Surrogate-model predictions

estimated HSE06 predicts that the Lu_Hf-Hf_i pair in monoclinic HfO2 (remark: shallow levels aren't counted) has a +2/+1 level, VBM-referenced of 4.03 eV.